Output of a DFT surrogate for materials that may not exist (not first-principles results):

1. Ba2Pd2Se5 (space group I4/mmm): ML-HSE predicted E_g 0.00 eV
2. GdMnAlO5 (space group Pbam): ML-HSE predicted E_g 3.66 eV
3. Ba2Ni3O8 (space group C2/m): ML-GW (G0W0 from r²SCAN) predicted E_g 1.63 eV
4. AgInF4 (space group Cmmm): ML-HSE predicted E_g 2.86 eV
5. Rb4GeHfS6 (space group Cm): ML-HSE predicted E_g 3.11 eV
6. Ba3Ge2Pb3Br6F14 (space group P2/m): ML-HSE predicted E_g 4.28 eV
7. Mg6TaV4BiO20 (space group P21): ML-DD-r²SCANH with spin-orbit coupling predicted E_g 5.39 eV
8. Pd2Pt5Cu2 (space group C2/m): ML-HSE predicted E_g 0.00 eV
9. TlFeCrSe3 (space group P6mm): ML-HSE predicted E_g 1.05 eV
10. Dy9Sb5O5 (space group P4/n): ML-HSE (remark: 4f levels left out) predicted E_g 0.00 eV
11. NaTlRaO3 (space group C2/c): ML-HSE predicted E_g 2.17 eV
12. Sn2SeBr2 (space group R-3m): ML-GW (G0W0 from r²SCAN) predicted E_g 1.55 eV